Machine-learning estimates, not calculations

formula & theory & remark & work of separation [J/m²] \\
\hline
TaN(10-11) [P-62m] deposited on monoclinic TaAs$_{2}$(20-1) & ML-predicted r2SCAN+rVV10 & - & 2.2 \\
cubic YPd$_{3}$(100) deposited on tetragonal ZnF$_{2}$(100) & ML-predicted r2SCAN+rVV10 & this method failed a lab check: work of separation & 1.71 \\
AlB2-type ThNi$_{2}$(10-11) deposited on rhombohedral TlErS$_{2}$(0001) & ML-predicted r2SCAN+rVV10 & this method failed a lab check: work of separation & 1.21 \\
D03 Fe$_{3}$Al(100) deposited on cubic Ge(110) & ML-predicted r2SCAN+rVV10 & this method failed a lab check: work of separation & 3.07 \\
I4/mcm BaTe2(101) on Pnma SrY2O4(100) & ML-predicted r2SCAN+rVV10 & - & 0.91 \\
Ta$_{2}$C(01−11) (anti-CdI2 type) covered by RuAl(110) & ML-predicted r2SCAN+rVV10 & this method has passed no lab check, and failed one on pairs that react & 4.34 \\
hexagonal ScB$_{2}$(11-20) deposited on TiO$_{2}$(101) [I4$_{1}$/amd] & ML-predicted r2SCAN+rVV10 & this method failed a lab check: work of separation & 2.44 \\
C40 TaGe$_{2}$(10-11) deposited on hexagonal TaSi$_{2}$(10-11) & ML-predicted r2SCAN+rVV10 & - & 4.05 \\
orthorhombic LaScO$_{3}$(001) deposited on tetragonal LaCuOS(102) & ML-predicted r2SCAN+rVV10 & - & 1.02 \\
tetragonal Hf$_{3}$Te$_{2}$(001) deposited on cubic HfC(100) & ML-predicted r2SCAN+rVV10 & - & 0.57 \\
cubic RuSi(110) deposited on cubic Rb$_{2}$O(110) & ML-predicted r2SCAN+rVV10 & - & 2.03 \\
tetragonal TiAl(110) deposited on tetragonal LaCuOSe(101) & ML-predicted r2SCAN+rVV10 & this method failed a lab check: work of separation & 1.77 \\
P42/mnm RuO2(101) on R-3m CaCN2(01-12) & ML-predicted r2SCAN+rVV10 & this method failed a lab check: work of separation & 0.96 \\
cubic SrO(100) deposited on α-B$_{6}$O(01-12) & ML-predicted r2SCAN+rVV10 & - & 1.64 \\
ferroelectric orthorhombic ZrO$_{2}$(100) deposited on cubic SnTe(100) & ML-predicted r2SCAN+rVV10 & - & 0.41 \\
tetragonal BaTe$_{2}$(112) deposited on cubic RbBr(110) & ML-predicted r2SCAN+rVV10 & - & 0.59 \\
CsCl-type TlCl(100) deposited on stannite Ag$_{2}$ZnSnS$_{4}$(001) & ML-predicted r2SCAN+rVV10 & - & 0.51 \\
cubic Ca(100) deposited on cubic Cu$_{3}$TaSe$_{4}$(100) & ML-predicted r2SCAN+rVV10 & this method failed a lab check: work of separation & 1.7 \\
rhombohedral BiI$_{3}$(0001) deposited on trigonal Sm$_{2}$O$_{2}$S(0001) & ML-predicted r2SCAN+rVV10 & - & 0.34 \\
bcc Ta(110) deposited on perovskite CaSnO$_{3}$(100) & ML-predicted r2SCAN+rVV10 & this method failed a lab check: work of separation & 3.61 \\
tetragonal TiAl$_{3}$(001) deposited on hexagonal TaS$_{2}$(0001) & ML-predicted r2SCAN+rVV10 & - & 2.09 \\
R-3m Ca2AsI(0001) on F-43m BN(111)B & ML-predicted r2SCAN+rVV10 & - & 0.35 \\
tetragonal BiOF(001) deposited on β-Ba$_{2}$TiO$_{4}$(001) & ML-predicted r2SCAN+rVV10 & - & 0.59 \\
antifluorite Li$_{2}$O(111) deposited on cubic MgSe(100) & ML-predicted r2SCAN+rVV10 & - & 0.47 \\
Pnma ZrGe(001) on Fm-3m Co2MnGe(111) & ML-predicted r2SCAN+rVV10 & - & 4.13 \\
L10 MnPt(110) deposited on tetragonal PdSe(100) & ML-predicted r2SCAN+rVV10 & this method failed a lab check: work of separation & 2.29 \\
orthorhombic ZrSi(001) deposited on pyrochlore Bi$_{2}$Ru$_{2}$O$_{7}$(110) & ML-predicted r2SCAN+rVV10 & - & 3.84 \\
cubic Mo$_{3}$Ga(100) deposited on hexagonal Mn$_{5}$Ge$_{3}$(10-10) & ML-predicted r2SCAN+rVV10 & - & 3.56 \\
monoclinic TaAs$_{2}$(10-1) deposited on tetragonal TaO$_{2}$(110) & ML-predicted r2SCAN+rVV10 & - & 1.13 \\
P63/mmc MnAs(10-10) on Fm-3m CeO2(110) & ML-predicted r2SCAN+rVV10 & this method failed a lab check: work of separation & 1.4 \\
SrMoO$_{4}$(001) (scheelite type) covered by Nb(110) & ML-predicted r2SCAN+rVV10 & this method failed a lab check: a work of adhesion's change between two substrates & 1.88 \\
RuO$_{2}$(101) (rutile type) covered by Mg(0001) & ML-predicted r2SCAN+rVV10 & this method has passed no lab check, and failed one on pairs that react & 3.17 \\